Compound & Theory & Predicted E$_{g}$(first layer) [eV] \\
\hline
In$_{0.5625}$Al$_{0.4375}$As$_{0.375}$P$_{0.625}$/Si$_{0.625}$Ge$_{0.25}$Sn$_{0.125}$ interface on a (001) GaAs substrate & ML-HSE06 + SOC & 1.92 \\
GaSb$_{0.6875}$As$_{0.3125}$/GaSb interface on a (001) In$_{0.125}$Ga$_{0.875}$As substrate & ML-HSE06 + SOC & 0.68 \\
AlP$_{0.0625}$As$_{0.9375}$/AlP interface on a (110) AlAs substrate & ML-HSE06 + SOC & 2.00 \\
Ga$_{0.875}$In$_{0.125}$N/Mg$_{0.25}$Cd$_{0.125}$Zn$_{0.625}$O interface on a (10$\bar{1}$0) GaN substrate & ML-HSE06 + SOC & 2.69 \\
Cd$_{0.8125}$Zn$_{0.1875}$Se/Ga$_{0.875}$Al$_{0.125}$Sb interface on a (110) In$_{0.9375}$Ga$_{0.0625}$P substrate & ML-HSE06 + SOC & 1.46 \\
Zn$_{0.9375}$Hg$_{0.0625}$Te/Cd$_{0.9375}$Zn$_{0.0625}$Se interface on a (001) Zn$_{0.625}$Cd$_{0.375}$Se substrate & ML-HSE06 + SOC & 1.70 \\
In$_{0.125}$Al$_{0.125}$Ga$_{0.75}$As/In$_{0.5625}$Al$_{0.4375}$As$_{0.75}$Sb$_{0.25}$ interface on a (001) InP substrate & ML-HSE06 + SOC & 0.81 \\
InP$_{0.5625}$As$_{0.4375}$/Ge interface on a (001) GaAs substrate & ML-HSE06 + SOC & 0.92 \\